Estimates, from a fitted model

Table. ML-estimated highest phonon frequency ω_max [meV].
BHIRu: 279
KNF6: 141
Sr3Cr2N4: 95.1
Eu3W0.99Mo0.01O6Cl3: 89.5
Cs2CuMnC6N6: 245
PPdS3: 78.8
La3NaO6 (space group P2/m): 73.5
TiGa12: 30.3
RbHfFeO4: 98.5
CSe: 153
MnAsSe3 (space group R-3): 37.1
LaCo2Sb2: 29.2
AlCoB4: 120
SnPbO2: 60.7
CdBrCl: 27.5
Rh0.97Ni0.03Se: 30.7
GaMoBrO6: 118
Zr0.7Hf0.3C0.967: 70.3
In2PdS4: 46.3
KV(PO3)2: 142
TlAuCl6: 45.9
NaCdCO3F: 190
LaNiGa3: 30.3
CuH3C2N2: 451